Machine-learning estimates, not calculations

[estimated r²SCAN+rVV10] R-3m PdCoO2(0001) on P3221 SiO2(10-10) (remark: this method failed a lab check: work of separation): W_sep = 3.33 J m-2
[estimated r²SCAN+rVV10] cubic ThN (100)/rhombohedral AgInO2 (01-12) (remark: this method failed a lab check: work of separation): W_sep = 2.74 J m-2